Estimated by a model fitted to DFT

PaAs(100) (Fm-3m) grown on dititanium oxide (01-11) (P-3m1) / estimated r2SCAN+rVV10 / work of separation 2.26 J m-2
LaMg2(100) (Fd-3m) grown on lead sulfide (100) (Fm-3m) / estimated r2SCAN+rVV10 (remark: this method failed a lab check: work of separation) / work of separation 1.5 J m-2
P63/mmc Ti3SiC2(0001) on P-31c Ti3O(0001) / estimated r2SCAN+rVV10 / work of separation 5.65 J m-2
Fm-3m ErAs(100) on Im-3m Ir3Ge7(100) / estimated r2SCAN+rVV10 / work of separation 1.46 J m-2